Estimates for ideal, clean interfaces

Calculations on the CuBS₂(110) [I-42d]/calcium titanium silicate (100) [P2₁/c] interface with ML-r2SCAN+rVV10 yield a work of separation of 0.53 J/m².
Calculations on Fm-3m K2O(111) on Pnma MgB4(100) with ML-r2SCAN+rVV10 yield a work of separation of 1.19 J/m².
Calculations on the indium phosphide (111)B [F-43m]/cadmium bromide (0001) [P6₃mc] [4H polytype] interface with ML-r2SCAN+rVV10 yield a work of separation of 0.23 J/m².
With ML-r2SCAN+rVV10, we obtain for the MgTe₂O₅(001) [Pbcn]/indium phosphide (110) [F-43m] interface a work of separation of 0.44 J/m².